# Machine-learning estimates

[ML-r2SCAN with HSE06 band edges] VCoSi in contact with ZnSe(110) (remark: this method failed a lab check): electron injection barrier = 0.9 eV
[ML-r²SCAN] zirconium boron aluminum oxynitride glass (Zr0.85B0.08Al0.07O0.381N1.029) (remark: a learned potential made the glass): low-frequency dielectric constant = 28
[ML-HSE06] orthorhombic NaLi3Be2F8 (space group Ima2, no. 46): estimated E_gap = 9.9 eV
[ML-r2SCAN with HSE06 band edges] La5Si3 in contact with GaN(000-1) (remark: this method failed a lab check): electron injection barrier = 1.0 eV